Estimates for ideal, clean interfaces

ML-predicted r2SCAN+rVV10 gives P63/mmc Sr(0001) on C2/m TaSb2(001) a W_sep of 2.14 J/m^2.
ML-predicted r2SCAN+rVV10 predicts that the Fm-3m InTe (100)/I4/mmm Ca4As2O (001) interface (remark: this method failed a lab check: work of separation) has a W_sep of 0.89 J/m^2.
ML-predicted r2SCAN+rVV10 predicts that I41md NbP(001) on I4/mmm In(001) has a W_sep of 3.26 J/m^2.
ML-predicted r2SCAN+rVV10 predicts that Pm-3m HoMg(100) on P42/mnm V8N(110) has a W_sep of 3.23 J/m^2.
ML-predicted r2SCAN+rVV10 gives a Ba (110) coating on MoSi-terminated A15-structured Mo3Si (001) (remark: this method has passed no lab check, and failed one on pairs that react) a W_sep of 2.03 J/m^2.
ML-predicted r2SCAN+rVV10 gives Fm-3m Pt(110) on Pm-3m ScPt(110) a W_sep of 4.28 J/m^2.
ML-predicted r2SCAN+rVV10 gives P-6m2 WC(10-10) on F-43m AlSb(100) (remark: this method failed a lab check: work of separation) a W_sep of 2.49 J/m^2.
ML-predicted r2SCAN+rVV10 gives P4/mmm NbIr(110) on P63/mmc CuS(0001) a W_sep of 2.85 J/m^2.
ML-predicted r2SCAN+rVV10 predicts that the C2/m AlNbO4 (001)/Pm-3m SrTiO3 (100) interface has a W_sep of 1.93 J/m^2.
ML-predicted r2SCAN+rVV10 predicts that the Fm-3m ZrB12 (110)/P21/c Sr2B2O5 (001) interface (remark: this method failed a lab check: work of separation) has a W_sep of 1.6 J/m^2.
ML-predicted r2SCAN+rVV10 predicts that P6/mmm HfB2(0001) on P6/mmm ScB2(0001) has a W_sep of 9.08 J/m^2.
ML-predicted r2SCAN+rVV10 gives the Pbcn Mo2C (010)/I-42d CuBS2 (110) interface (remark: this method failed a lab check: work of separation) a W_sep of 2.39 J/m^2.
ML-predicted r2SCAN+rVV10 gives Pm-3m Ti3AlN(111) on R-3 CaPdF6(01-12) (remark: this method failed a lab check: work of separation) a W_sep of 6.32 J/m^2.
ML-predicted r2SCAN+rVV10 predicts that the Imma BaAg2 (112)/Pnnm CuSe2 (101) interface has a W_sep of 1.66 J/m^2.
ML-predicted r2SCAN+rVV10 gives the R-3m Y2C (0001)/Pm-3m KHgF3 (100) interface (remark: this method failed a lab check: work of separation) a W_sep of 5.91 J/m^2.
ML-predicted r2SCAN+rVV10 gives the Pm-3m ScF3 (100)/F-43m BeS (110) interface a W_sep of 0.82 J/m^2.
ML-predicted r2SCAN+rVV10 predicts that P4/mbm Hf3Ge2(110) on Pnma Ni2Si(100) has a W_sep of 4.38 J/m^2.
ML-predicted r2SCAN+rVV10 predicts that P4/mmm BaNb7O9(001) on P63/mmc Li3P(0001) (remark: this method failed a lab check: work of separation) has a W_sep of 1.22 J/m^2.
ML-predicted r2SCAN+rVV10 gives the R-3m Sr3V2O8 (0001)/Fm-3m SrTe (100) interface a W_sep of 0.67 J/m^2.
ML-predicted r2SCAN+rVV10 predicts that F-43m SiC(100) on Fm-3m RbF(100) has a W_sep of 0.29 J/m^2.
ML-predicted r2SCAN+rVV10 gives the Fm-3m PbSe (111)/C2221 Y3TaO7 (110) interface a W_sep of 0.47 J/m^2.
ML-predicted r2SCAN+rVV10 predicts that the Cmcm YSi (010)/F-43m CuCl (111)A interface (remark: this method failed a lab check: work of separation) has a W_sep of 1.75 J/m^2.
ML-predicted r2SCAN+rVV10 gives Fm-3m MgSe(100) on Pnma Bi2S3(100) a W_sep of 0.44 J/m^2.
ML-predicted r2SCAN+rVV10 predicts that the Pm-3m Pd3Sn (111)/Pnma LaGaO3 (110) interface (remark: this method failed a lab check: work of separation) has a W_sep of 0.88 J/m^2.
ML-predicted r2SCAN+rVV10 gives I4/mcm Zr2Si(001) on Pm-3m ScAl3(100) a W_sep of 3.71 J/m^2.
ML-predicted r2SCAN+rVV10 gives I-42d CuAlS2(101) on C2/c GdNbO4(110) a W_sep of 1.32 J/m^2.
ML-predicted r2SCAN+rVV10 gives C2/m BaBiO3(111) on F-43m CdSe(110) a W_sep of 0.83 J/m^2.
ML-predicted r2SCAN+rVV10 predicts that the P21/c LaTaO4 (100)/R-3m KNdTe2 (10-14) interface has a W_sep of 0.7 J/m^2.
ML-predicted r2SCAN+rVV10 gives the Fm-3m LiI (111)/Fm-3m SrS (100) interface a W_sep of 0.52 J/m^2.
ML-predicted r2SCAN+rVV10 gives Ba(110) on C-ended Ti3AlC(001) (antiperovskite structure) (remark: this method has passed no lab check, and failed one on pairs that react) a W_sep of 1.45 J/m^2.
ML-predicted r2SCAN+rVV10 predicts that Cmcm Y3Ge4(001) on Fd-3m Ge(111) (remark: this method failed a lab check: work of separation) has a W_sep of 1.77 J/m^2.
ML-predicted r2SCAN+rVV10 predicts that the P63/mmc Nb2AlC (0001)/P63/mmc WB2 (0001) interface has a W_sep of 6.52 J/m^2.